Approximate values from a learned model for real and hypothetical materials.

[ML-r2SCAN+rVV10 with HSE06 band edges] Rh(001) on ZrSiO4(101): n-type barrier height = 3.21 eV
[ML-r2SCAN+rVV10 with HSE06 band edges] Ni(001) on LaAlO3(10−10) (rhombohedral perovskite structure): n-type barrier height = 1.97 eV
[ML-r2SCAN+rVV10 with HSE06 band edges] Cr(110) on Na2O(110): n-type barrier height = 0.09 eV
[ML-r2SCAN+rVV10 with HSE06 band edges] Pt3Sn(111) on AlF3(10−10) (rhombohedral trifluoride structure): n-type barrier height = 2.71 eV
[ML-r2SCAN+rVV10 with HSE06 band edges] Ga(010) on K-ended KMgF3(001) (cubic perovskite structure): n-type barrier height = 5.61 eV
[ML-r2SCAN+rVV10 with HSE06 band edges] Cd(0001) on CaO(001) (rock salt structure): n-type barrier height = 2.73 eV
[ML-r2SCAN+rVV10 with HSE06 band edges] Ni(001) on LaGaO3(100): n-type barrier height = 2.03 eV
[ML-r2SCAN+rVV10 with HSE06 band edges] CuPd(110) on LaGaO3(120) (orthorhombic perovskite structure): n-type barrier height = 2.79 eV
[ML-r2SCAN+rVV10 with HSE06 band edges] Al(111) on Pb-ended PbTiO3(100) (tetragonal perovskite structure): n-type barrier height = 0.82 eV
[ML-r2SCAN+rVV10 with HSE06 band edges] CuPd(110) on NaTaO3(120): n-type barrier height = 0.52 eV
[ML-r2SCAN+rVV10 with HSE06 band edges] Ir(001) on Al2SiO5(101): n-type barrier height = 3.41 eV
[ML-r2SCAN+rVV10 with HSE06 band edges] Ru(0001) on Ta3N5(110): n-type barrier height = 0.57 eV